Q: What does ML-r²SCAN+rVV10 give for amorphous Fe63Mg32Y5 oxynitride with 36% N (remark: a learned potential made the glass)?
A: The formation energy E_f is -1.62 eV per atom.

Q: What does ML-r²SCAN+rVV10 give for amorphous 93.6ZrO2·6.4P2O5 (remark: a learned potential made the glass)?
A: The formation energy E_f is -3.51 eV per atom.

Q: What does ML-DFT (r2SCAN) give for amorphous Ni69Nb31 (remark: a learned potential made the glass)?
A: The formation energy E_f is -0.10 eV per atom.

Q: What does ML-r²SCAN+rVV10 give for amorphous Sb46Ge22Se16Te16 (remark: a learned potential made the glass)?
A: The formation energy E_f is 0.04 eV per atom.

Task: estimate the ML-r²SCAN+rVV10 result for amorphous PO1.303N0.798 (remark: a learned potential made the glass).
Answer: formation energy E_f -1.69 eV per atom

Task: estimate the ML-DFT (r2SCAN) result for amorphous W51Zr21B28 (remark: a learned potential made the glass).
Answer: formation energy E_f 0.00 eV per atom

Q: What does ML-r²SCAN+rVV10 give for amorphous W20C34N26H20 (1.893 g/cc) (remark: a learned potential made the glass)?
A: The formation energy E_f is -0.13 eV per atom.

Task: estimate the ML-r²SCAN+rVV10 result for amorphous Hf29Ge68O3 (2.577 g/cc) (remark: a learned potential made the glass).
Answer: formation energy E_f -0.25 eV per atom